ML-r²SCAN+rVV10 gives monoclinic CsLa(SeO$_{3}$)Cl$_{2}$ (space group No. 14) a largest phonon band gap of 188 cm⁻¹.
ML-r²SCAN+rVV10 predicts that trigonal CrBi$_{2}$S$_{6}$ (space group No. 156) has a largest phonon band gap of 16 cm⁻¹.